Surrogate-model predictions for possibly hypothetical materials (not calculations):

| Crystal | Space group | Functional | Cohesive energy [eV/atom] |
|---|---|---|---|
| hexagonal Ga4Pt9Y2 | P-6m2 | ML-r2SCAN meta-GGA | 5.62 |
| HfIr2Zn4 | P-6m2 | ML-r2SCAN meta-GGA | 4.13 |
| orthorhombic La2Ru3 | Immm | ML-r2SCAN meta-GGA | 5.53 |
| orthorhombic CoIrPd | Pmmn | ML-r2SCAN meta-GGA | 5.27 |
| tetragonal Cr3LaSb9Sc2 | P4mm | ML-r²SCAN+rVV10 | 3.73 |
| tetragonal AuCu4Pt3Sr2 | P-4m2 | ML-r2SCAN meta-GGA | 4.41 |
| orthorhombic NiP2Ti | Pmc21 | ML-r2SCAN meta-GGA | 4.88 |
| hexagonal CuPd4Sb3 | P63/mmc | ML-r²SCAN+rVV10 | 4.11 |